Approximate values from a learned model for known or invented materials:

Hg0.0625Zn0.6875Cd0.25Se/AlAs0.625P0.25Sb0.125 on Hg0.4375Cd0.5625S(001) by ML-HSE06 with spin–orbit coupling (remark: this method failed a lab check) → conduction-band offset (AlAs0.625P0.25Sb0.125 minus Hg0.0625Zn0.6875Cd0.25Se) 0.36 eV
In0.0625Al0.9375As0.5625P0.4375/GaSb0.1875As0.8125 heterojunction, strained to InAs (110) by ML-HSE06 with spin–orbit coupling (remark: this method failed a lab check) → conduction-band offset (GaAs0.8125Sb0.1875 minus In0.0625Al0.9375As0.5625P0.4375) -0.54 eV
Hg0.5Zn0.5S0.375Se0.625/In0.125Ga0.875As0.125Sb0.875 heterojunction, strained to In0.35Ga0.65As (001) by ML-HSE06 with spin–orbit coupling (remark: this method failed a lab check) → conduction-band offset (In0.125Ga0.875As0.125Sb0.875 minus Hg0.5Zn0.5S0.375Se0.625) 0.87 eV
Sn0.125Ge0.875/Si0.5Ge0.375Sn0.125 heterojunction, strained to Si (001) by ML-HSE06 with spin–orbit coupling (remark: this method failed a lab check) → conduction-band offset (Si0.5Ge0.375Sn0.125 minus Ge0.875Sn0.125) -0.16 eV
Ge0.65625Si0.34375/In0.0625Al0.875Ga0.0625As0.8125Sb0.1875 heterojunction, strained to Al0.625Ga0.375As (001) by ML-HSE06 with spin–orbit coupling (remark: this method failed a lab check) → conduction-band offset (In0.0625Al0.875Ga0.0625As0.8125Sb0.1875 minus Si0.34375Ge0.65625) 0.13 eV
Al0.625Ga0.375As0.125Sb0.875/GaSb on GaSb(001) by ML-HSE06 with spin–orbit coupling (remark: this method failed a lab check) → conduction-band offset (GaSb minus Al0.625Ga0.375As0.125Sb0.875) -0.40 eV
Al0.1875Ga0.8125Sb/In0.75Ga0.25P on InP(001) by ML-HSE06 with spin–orbit coupling (remark: this method failed a lab check) → conduction-band offset (In0.75Ga0.25P minus Al0.1875Ga0.8125Sb) -0.52 eV
In0.0625Al0.9375As0.25Sb0.75/ZnSe0.0625Te0.9375 on InP(001) by ML-HSE06 with spin–orbit coupling (remark: this method failed a lab check) → conduction-band offset (ZnSe0.0625Te0.9375 minus In0.0625Al0.9375As0.25Sb0.75) 0.32 eV
InAs/GaAs0.25P0.75 on GaAs0.0625Sb0.9375(001) by ML-HSE06 with spin–orbit coupling (remark: this method failed a lab check) → conduction-band offset (GaAs0.25P0.75 minus InAs) 0.37 eV
Mg0.75Zn0.25S/Ge0.78125Si0.21875 heterojunction, strained to GaAs (001) by ML-HSE06 with spin–orbit coupling (remark: this method failed a lab check) → conduction-band offset (Si0.21875Ge0.78125 minus Zn0.25Mg0.75S) -0.29 eV
In0.4375Al0.1875Ga0.375P/Al0.75In0.25As heterojunction, strained to GaAs (110) by ML-HSE06 with spin–orbit coupling (remark: this method failed a lab check) → conduction-band offset (In0.25Al0.75As minus In0.4375Al0.1875Ga0.375P) -0.20 eV
Ga0.125In0.875As/Ga0.375Al0.625As heterojunction, strained to In0.5Ga0.5P (001) by ML-HSE06 with spin–orbit coupling (remark: this method failed a lab check) → conduction-band offset (Al0.625Ga0.375As minus In0.875Ga0.125As) 0.92 eV
Mg0.3125Hg0.6875Te/CdTe heterojunction, strained to CdTe (110) by ML-HSE06 with spin–orbit coupling (remark: this method failed a lab check) → conduction-band offset (CdTe minus Hg0.6875Mg0.3125Te) 0.57 eV
CdSe/Hg0.25Cd0.75S0.375Se0.625 heterojunction, strained to MgSe (110) by ML-HSE06 with spin–orbit coupling (remark: this method failed a lab check) → conduction-band offset (Hg0.25Cd0.75S0.375Se0.625 minus CdSe) -0.31 eV
Al0.3125In0.6875P/Al0.4375In0.5625As heterojunction, strained to InAs0.75P0.25 (001) by ML-HSE06 with spin–orbit coupling (remark: this method failed a lab check) → conduction-band offset (In0.5625Al0.4375As minus In0.6875Al0.3125P) -0.26 eV
Ga0.1875In0.8125As/Al0.3125Ga0.6875As0.5625Sb0.4375 heterojunction, strained to InP (001) by ML-HSE06 with spin–orbit coupling (remark: this method failed a lab check) → conduction-band offset (Al0.3125Ga0.6875As0.5625Sb0.4375 minus In0.8125Ga0.1875As) 0.85 eV
In0.8125Al0.1875As0.875Sb0.125/In0.1875Al0.5625Ga0.25Sb heterojunction, strained to GaSb (001) by ML-HSE06 with spin–orbit coupling (remark: this method failed a lab check) → conduction-band offset (In0.1875Al0.5625Ga0.25Sb minus In0.8125Al0.1875As0.875Sb0.125) 1.14 eV
In0.5625Al0.4375P/Ga0.6875Al0.3125As heterojunction, strained to GaAs (001) by ML-HSE06 with spin–orbit coupling (remark: this method failed a lab check) → conduction-band offset (Al0.3125Ga0.6875As minus Al0.4375In0.5625P) 0.05 eV
Ga0.75In0.25P/In0.4375Al0.3125Ga0.25P heterojunction, strained to GaAs (001) by ML-HSE06 with spin–orbit coupling (remark: this method failed a lab check) → conduction-band offset (In0.4375Al0.3125Ga0.25P minus In0.25Ga0.75P) -0.03 eV
ZnSe/ZnTe heterojunction, strained to InP (110) by ML-HSE06 with spin–orbit coupling (remark: this method failed a lab check) → conduction-band offset (ZnTe minus ZnSe) 1.01 eV
AlP/Al0.5Ga0.5P on AlAs0.625P0.375(001) by ML-HSE06 with spin–orbit coupling (remark: this method failed a lab check) → conduction-band offset (Al0.5Ga0.5P minus AlP) 0.23 eV
In0.3125Al0.25Ga0.4375As/AlAs heterojunction, strained to InP (110) by ML-HSE06 with spin–orbit coupling (remark: this method failed a lab check) → conduction-band offset (AlAs minus In0.3125Al0.25Ga0.4375As) 0.48 eV
Al0.625Ga0.375As0.625P0.375/InP on GaAs(001) by ML-HSE06 with spin–orbit coupling (remark: this method failed a lab check) → conduction-band offset (InP minus Al0.625Ga0.375As0.625P0.375) -0.31 eV
GaAs0.1875Sb0.8125/AlAs0.4375Sb0.5625 on In0.25Al0.75As(110) by ML-HSE06 with spin–orbit coupling (remark: this method failed a lab check) → conduction-band offset (AlAs0.4375Sb0.5625 minus GaAs0.1875Sb0.8125) -0.03 eV
Cd0.3125Mg0.6875Se/Al0.4375Ga0.5625As0.5Sb0.5 on GaAs(001) by ML-HSE06 with spin–orbit coupling (remark: this method failed a lab check) → conduction-band offset (Al0.4375Ga0.5625As0.5Sb0.5 minus Cd0.3125Mg0.6875Se) 0.38 eV
Ge0.0625Si0.9375/Ge0.5625Si0.4375 heterojunction, strained to Si0.375Ge0.625 (001) by ML-HSE06 with spin–orbit coupling (remark: this method failed a lab check) → conduction-band offset (Si0.4375Ge0.5625 minus Si0.9375Ge0.0625) 0.47 eV
Al0.8125Ga0.1875As0.4375P0.5625/Cd0.5Mg0.5S0.3125Se0.6875 heterojunction, strained to GaAs0.375Sb0.625 (001) by ML-HSE06 with spin–orbit coupling (remark: this method failed a lab check) → conduction-band offset (Cd0.5Mg0.5S0.3125Se0.6875 minus Al0.8125Ga0.1875As0.4375P0.5625) -0.07 eV
In0.25Al0.5625Ga0.1875As/Al0.5In0.5As heterojunction, strained to InP0.75Sb0.25 (001) by ML-HSE06 with spin–orbit coupling (remark: this method failed a lab check) → conduction-band offset (In0.5Al0.5As minus In0.25Al0.5625Ga0.1875As) -0.08 eV
Ga0.0625In0.9375As/InP0.6875As0.3125 heterojunction, strained to GaSb (001) by ML-HSE06 with spin–orbit coupling (remark: this method failed a lab check) → conduction-band offset (InAs0.3125P0.6875 minus In0.9375Ga0.0625As) 0.33 eV
GaSb0.75As0.25/In0.8125Al0.125Ga0.0625As0.75Sb0.25 heterojunction, strained to GaSb (001) by ML-HSE06 with spin–orbit coupling (remark: this method failed a lab check) → conduction-band offset (In0.8125Al0.125Ga0.0625As0.75Sb0.25 minus GaAs0.25Sb0.75) -0.37 eV
Al0.5625Ga0.4375Sb/Al0.25Ga0.75Sb on In0.5Ga0.5P0.5Sb0.5(001) by ML-HSE06 with spin–orbit coupling (remark: this method failed a lab check) → conduction-band offset (Al0.25Ga0.75Sb minus Al0.5625Ga0.4375Sb) -0.04 eV
GaSb0.875As0.125/InP0.75As0.25 heterojunction, strained to AlAs0.71Sb0.29 (110) by ML-HSE06 with spin–orbit coupling (remark: this method failed a lab check) → conduction-band offset (InAs0.25P0.75 minus GaAs0.125Sb0.875) -0.34 eV